Surrogate-model predictions

At the ML-HSE06 level, an extra, interstitial Cu atom next to an extra, interstitial H atom in rutile (TiO2) shows an energy gain upon Cu_i(+1) + H_i(+1) → Cu_i–H_i(+2) of 0.14 eV. At the estimated HSE06 level, a Cl_O substitution paired with Ti replacing an Y atom in cubic Y2O3 [Ia-3] (remark: shallow levels aren't counted) shows a +4/+2 transition level relative to the CBM (downward) of 5.53 eV. At the ML-estimated HSE06 level, the Sr_Ga substitutional defect next to Sn occupying one Ga site in zinc-blende GaAs shows a pair binding energy for a Fermi level at mid-gap of 0.27 eV. At the estimated HSE06 level, a complex of a F interstitial and a Na_i interstitial in monoclinic HfO2 [P21/c] shows a E_B (neutral) of 4.9 eV. According to estimated HSE06, N at a B site beside Cl substituting for N in bulk hexagonal BN has a binding energy evaluated at mid-gap of 3.02 eV. According to ML-predicted HSE06, a Ta atom occupying a Ga site paired with a V_Ga vacancy in InGaZnO4 [P2/m] (an ordered alloy) (remark: shallow levels aren't counted) has a (0/-1) level measured from the valence band maximum of 1.14 eV. At the estimated HSE06 level, vanadium interstitial migration in 4H-carborundum (+1 charge state) shows a migration barrier of 2.9 eV. According to ML-estimated HSE06, Al interstitial carrying total charge 0 in SiGe, ordered as zinc blende (the real alloy is random) has a rate-limiting migration barrier of 1.45 eV. According to ML-estimated HSE06, the Ti_Zn-C_i complex in wurtzite ZnO has a reaction energy gain for Ti_Zn(+2) + C_i(+2) → Ti_Zn–C_i(+4) of -1.88 eV. At the ML-estimated HSE06 level, calcium replacing a gallium atom next to silicon in place of one phosphorus atom in cubic GaP shows a pair binding energy for a Fermi level at mid-gap of -0.76 eV. At the estimated HSE06 level, interstitial Cu next to interstitial O in diamond cubic Si shows a binding energy (attraction positive) for Cu_i(0) + O_i(0) → Cu_i–O_i(0) of 0.24 eV. At the ML-predicted HSE06 level, a single Sc atom replacing Al immediately neighbouring P on the O sublattice in corundum (Al2O3) shows a binding energy for P_O(+5) + Sc_Al(0) → P_O–Sc_Al(+5) of 0.83 eV. According to surrogate HSE06, Zn on the W sublattice next to As substituting for S in 2H-WS2 [P63/mmc] (remark: shallow levels aren't counted) has a ε(0/-1) referenced to the valence band edge of 0.45 eV. According to estimated HSE06, Mg on the Sn sublattice paired with Ga substituting for Sn at nearest-neighbour distance in α-SnO [P4/nmm] has a complex binding energy for total charge +1 of 0.08 eV. According to surrogate HSE06, a single Y atom replacing La adjacent to substitutional Cl on the O site in hexagonal La2O3 has a defect-pair binding energy for Cl_O(+1) + Y_La(0) → Cl_O–Y_La(+1) of 0.35 eV. At the surrogate HSE06 level, the Hf_Si-Sc_Si complex in α-quartz SiO2 [P3221] shows a pair binding energy for a Fermi level at the valence band's top of 0.67 eV. At the estimated HSE06 level, the Be_Hf-P_Si complex in hafnon, HfSiO4 shows a charge-conserving binding energy for Be_Hf(0) + P_Si(+1) → Be_Hf–P_Si(+1) of 0.54 eV. At the estimated r2SCAN level, Zn_i in the 0 charge state in SrTiO3 [I4/mcm] (tetragonal) shows a migration enthalpy of 1.14 eV. According to ML-estimated HSE06, a C atom occupying a N site next to C at a N site in β-Si3N4 (remark: shallow levels aren't counted) has a transition level below conduction band (+1/0) of 4.78 eV. At the surrogate HSE06 level, a nearest-neighbor pair of a Li_i interstitial and Mg replacing an In atom in zinc-blende InP shows a pair binding energy for a Fermi level at the valence band's top of 0.38 eV. At the ML-predicted r2SCAN level, Ge_int [+4] in ZrO2 [P42/nmc] (tetragonal) shows a migration barrier of 2.44 eV. According to ML-estimated HSE06, a nearest-neighbor pair of an O interstitial and an extra, interstitial Cr atom in HfZrO4 [Pc] (an ordered alloy) has a complex binding energy, Cr_i(-1) + O_i(-2) → Cr_i–O_i(-3) of 0.21 eV. According to ML-estimated r2SCAN, interstitial As in the -1 charge state in LaAlO3 [R-3c] (rhombohedral) has a diffusion barrier of 0.96 eV. According to ML-estimated HSE06, a complex of Re at an Al site and the N vacancy in wurtzite AlN (remark: shallow levels aren't counted) has a transition level above valence band (+2/+1) of 2.13 eV. At the ML-estimated HSE06 level, substitutional Fe on the Ga site as a nearest neighbour of one B atom in place of a host Ga atom in β-Ga2O3 shows a binding energy of the +1 complex of 0.24 eV. According to ML-r2SCAN, La_int in charge state +3 in ZnS (zinc-blende) has a migration barrier of 1.38 eV. According to ML-predicted r2SCAN, W_i^+4 in ZnTe (zinc-blende) has a long-range migration barrier of 1.58 eV. At the ML-predicted HSE06 level, N substituting for O paired with Sb on the Mg site in B1 MgO shows a binding energy (positive if they attract) (N_O(-1) + Sb_Mg(+3) → N_O–Sb_Mg(+2)) of 2.92 eV. According to surrogate r2SCAN, interstitially diffusing Zr in the +4 charge state in wurtzite GaN has a diffusion barrier of 1.69 eV. According to surrogate r2SCAN, Ta migration by the interstitial mechanism in GaSb [F-43m] (zinc-blende, charge 0) has an activation energy for migration of 1.43 eV. At the ML-predicted r2SCAN level, the 0 state of the Nb interstitial in MoS2 [P63/mmc] (bulk 2H) shows an energy barrier for diffusion (excluding formation) of 1.55 eV. At the surrogate r2SCAN level, interstitial Hf diffusion in CdTe [F-43m] (zinc-blende, charge +4) shows a diffusion barrier of 1.48 eV.